Learned estimates of DFT results for possibly hypothetical materials:

We ran ML-r2SCAN+U on SrIr2O6 (P321, no. 150) and found that its ρλ is 73 ×10⁻¹⁶ Ω m².
When As4Sn (Imma, no. 74) is calculated with ML-r2SCAN, the −Re(ε)/Im(ε) at a wavelength of 633 nm is 0.15.
We ran ML-r2SCAN on ScPtZnGa (F-43m) and found that its daylight transmittance of a 10 nm film is 30.9 %.
When Mo(110) on a B-terminated aluminium diboride-type ScB2(0001) substrate is calculated with ML-r2SCAN+rVV10 (remark: this method failed a lab check), the Young's contact angle is 25 degrees.
We ran ML-r2SCAN on BaPt3GeP (Cmcm, no. 63) and found that its absorptive part of the interband relative permittivity at 1.5 eV is 15.7.
We ran ML-r2SCAN on FeCu3Al6 (P3m1, no. 156) and found that its ρλ is 23.2 ×10⁻¹⁶ Ω m².
We ran ML-r2SCAN shifted to the HSE06 gap on Sr2Ba2CeCu3O8 (P4/mmm, no. 123) and found that its limiting efficiency of a 0.5-micrometre-thick solar cell based on the direct absorption spectrum is 11.5 %.
We ran ML-r2SCAN+rVV10 and r2SCAN on Si2TeS2 (Cc, no. 9) and found that its hole polaron binding energy is 41 meV.
We ran ML-r2SCAN on LaThFe4Ge3Pt (Amm2, no. 38) and found that its maximum on-site magnetic moment is 2.73 μ_B.
When Sr2AgSn (Fm-3m, no. 225) is calculated with ML-r2SCAN, the absorptive part of the interband relative permittivity at 1 eV is 11.8.
When Nb3TeBr4F3 (P3m1, no. 156) is calculated with ML-DD-r2SCANH with spin-orbit coupling, the DD-r2SCANH minimum direct gap minus fundamental gap is 0.005 eV.
We ran ML-r2SCAN on Zr2RhAlGe2 (Pmc21, no. 26) and found that its E_coh per atom is 5.56 eV/atom.